Approximate values from a learned model for possibly hypothetical materials (not simulated directly)

Crystal & Symmetry & Theory & Electron effective mass [m0] \\
\hline
Y2CClF & P3m1 & ML-r²SCAN+rVV10 & 0.58 \\
RbAg$_{2}$PBr$_{6}$ & #148 & ML-r²SCAN+rVV10 & 1.07 \\
Sr$_{4}$Si$_{4}$O$_{11}$ & #107 & ML-r²SCAN & 0.95 \\
Na4CuAgP2 & C2/m & ML-r²SCAN & 0.30 \\
BiSrSbO$_{6}$ & #147 & ML-r²SCAN+U & 0.53 \\
BaAg$_{2}$Sn$_{4}$W$_{6}$Se$_{22}$ & #1 & ML-r²SCAN+rVV10 & 1.46 \\
Nb25O32 & P1 & ML-r²SCAN+U & 7.0 \\
PtSb32O47 & P1 & ML-r²SCAN & 7.3 \\
NbS(PS$_{4}$) & #62 & ML-r²SCAN & 1.66 \\
ScClO$_{4}$ & #88 & ML-r²SCAN & 2.8 \\
ZnBe2(BO3)2 & P-1 & ML-r²SCAN & 0.58 \\
CsK$_{2}$CrH$_{6}$ & #225 & ML-r²SCAN & 0.94 \\
Mg$_{2}$CdZnTe$_{4}$ & #8 & ML-r²SCAN+rVV10 & 0.170 \\
Gd$_{5}$Mo$_{2}$O$_{12}$ & #1 & ML-r²SCAN & 7.2 \\
Cs2Mn(SeO3)2 & R-3m & ML-r²SCAN+U & 2.47 \\
RuMo$_{8}$S$_{15}$ & #8 & ML-r²SCAN+rVV10 & 3.9 \\